(10-10)-oriented Cu2SrBa surface (P6_3mc) by ML-r²SCAN+rVV10 -> WF 2.5 eV